Within ML-r²SCAN+rVV10 with HSE06 band edges, KAs(001) [P2$_{1}$2$_{1}$2$_{1}$]/Bi$_{4}$Ge$_{3}$O$_{12}$(100) [I$\bar{4}$3d] is found to have a conduction offset (film less substrate) of -0.23 eV. V$_{5}$S$_{6}$ (C2/m) was studied in ML-r²SCAN+rVV10 and r²SCAN, where its strongest infrared line equals 300 cm-1. Ba$_{2}$NiNpO$_{6}$ (Fm$\bar{3}$m) was studied in ML-r²SCAN+U and HSE06, where its highest polar longitudinal frequency equals 692 cm-1. Within ML-r²SCAN, Ba$_{2}$MnPt$_{3}$Ag$_{4}$ (P$\bar{4}$m2) is found to have a lowest plasmon of 9.3 eV. Rb$_{2}$Ba$_{2}$(CO$_{3}$)$_{3}$ (I2$_{1}$3) was studied in ML-r²SCAN, where its Debye temperature equals 266 K. C$_{38}$H$_{30}$Si$_{2}$O$_{2}$ (P$\bar{1}$) was studied in ML-r²SCAN+rVV10 shifted to the HSE06 gap, where its refractive index at long wavelengths equals 1.89. Within ML-r²SCAN, BaCa$_{2}$Pd$_{7}$Pt$_{2}$ (R$\bar{3}$m) is found to have a lowest plasmon of 8.9 eV. Mg$_{2}$TaP$_{3}$ (Cmc2$_{1}$) was studied in ML-r²SCAN, where its electron polaron mass equals 0.71 m_e. Al$_{3}$Pd$_{4}$ (R$\bar{3}$) was studied in ML-r²SCAN, where its reflectance (450 nm) equals 37.1 %. La$_{2}$Ge$_{17}$ (R$\bar{3}$m) was studied in ML-r²SCAN, where its interband ε2 (0.75 eV) equals 20.3. La4Al5Si6 (Cmc21) was studied in ML-r²SCAN, where its volume equals 21.9 Å³/atom. Within ML-r²SCAN, Ba$_{8}$RhPd$_{2}$Pt (Cmmm) is found to have an interband ε2 (3 eV) of 6.35.